Machine-learning estimates, not calculations

NaYS₂(0001) [R-3m] on Si(111) [Fd-3m] by ML-estimated r2SCAN+rVV10 -> work of separation 0.54 J/m2
R-3c Fe2O3(01-12) on Pbcm TlF(100) by ML-estimated r2SCAN+rVV10 -> work of separation 0.48 J/m2
C(111) [Fd-3m] on Bi₂Se₃(0001) [R-3m] by ML-estimated r2SCAN+rVV10 -> work of separation 0.69 J/m2
Ni₃C(10-14) [R-3c] on ZnS(110) [F-43m] by ML-estimated r2SCAN+rVV10 (remark: this method failed a lab check: work of separation) -> work of separation 2.02 J/m2
ZrRh₃(100) [Pm-3m] on VTc(110) [Pm-3m] by ML-estimated r2SCAN+rVV10 -> work of separation 5.22 J/m2
ThIr₅(10-10) [P6/mmm] on TaN(10-10) [P-62m] by ML-estimated r2SCAN+rVV10 -> work of separation 4.8 J/m2
Nb₃Ge(110) [Pm-3n] on Co₂FeAl(111) [Fm-3m] by ML-estimated r2SCAN+rVV10 -> work of separation 4.83 J/m2
TmAu(111) [Pm-3m] on Sb(0001) [R-3m] by ML-estimated r2SCAN+rVV10 -> work of separation 1.77 J/m2